Surrogate-model predictions (not calculations)

At the ML-r2SCAN meta-GGA level, Sr2Ge2ZnO2S2 in I4/mmm shows a conduction-band effective mass of 0.3 m_0.

At the ML-r2SCAN meta-GGA level, LaScO3 in P6_3/mmc shows a conduction-band effective mass of 1.0 m_0.

At the ML-HSE06 with spin-orbit coupling where it matters, over all directions level, CaSO4 in P2_1/c (carriers: electrons) shows a conduction-band effective mass of 0.5 m_0.

At the ML-r2SCAN meta-GGA level, Ca3SeF3 in R-3 shows a conduction-band effective mass of 1.7 m_0.

At the ML-r²SCAN+rVV10 level, C10H14B2Cl4MnN2O4 in P-1 shows a conduction-band effective mass of 9 m_0.

According to ML-r²SCAN+rVV10, Ca5Cd10P6O6 in C2 has a conduction-band effective mass of 0.20 m_0.

At the ML-r2SCAN meta-GGA level, Ca3Mg3Bi2PN in Fm-3m shows a conduction-band effective mass of 0.23 m_0.

According to ML-r2SCAN meta-GGA, C3H6O2 in Pnma has a conduction-band effective mass of 2.5 m_0.

According to ML-r2SCAN meta-GGA, half-Heusler HfPtSn has a conduction-band effective mass of 0.7 m_0.

According to ML-r²SCAN+rVV10, Ga2S3 in P-3m1 has a conduction-band effective mass of 0.3 m_0.

At the ML-r2SCAN meta-GGA level, BaAl2Si2O8 in P4_222 shows a conduction-band effective mass of 0.5 m_0.

At the ML-HSE06 with spin-orbit coupling where it matters, over all directions level, Cs2CdHgBi2 in Pmma shows a conduction-band effective mass of 0.26 m_0.

According to ML-r²SCAN+rVV10, CuH8C10O4F6 in P-1 has a conduction-band effective mass of 22 m_0.

At the ML-r²SCAN+U level, CuSiPd4C2O11 in P2_1 shows a conduction-band effective mass of 7 m_0.

At the ML-r²SCAN+rVV10 level, CaTcBr6 in R-3 shows a conduction-band effective mass of 4 m_0.

According to ML-r²SCAN, without spin-orbit coupling, over all directions, AlNbSiO6 in P1 has a conduction-band effective mass of 3 m_0.

At the ML-r2SCAN meta-GGA level, Sr3TiF10 in Cmcm shows a conduction-band effective mass of 22 m_0.

At the ML-r²SCAN+rVV10 level, BiInSnBr6 in P-31c shows a conduction-band effective mass of 0.6 m_0.

At the ML-r2SCAN meta-GGA level, K5PS4Cl2 in Amm2 shows a conduction-band effective mass of 1.2 m_0.

At the ML-r²SCAN+rVV10 level, CsAs in P2_12_12_1 shows a conduction-band effective mass of 0.6 m_0.

At the ML-r²SCAN+U level, MgNi2F6 in P-31m shows a conduction-band effective mass of 16 m_0.

At the ML-r2SCAN meta-GGA level, SrCaIr2F10 in Pmm2 shows a conduction-band effective mass of 3 m_0.

According to ML-r²SCAN+rVV10, K2Rb4Zn4Sb2As2Se9 in P2_1/c has a conduction-band effective mass of 0.7 m_0.

According to ML-r²SCAN+rVV10, Cs3Sr4PPb3Br14 in C2/m has a conduction-band effective mass of 0.7 m_0.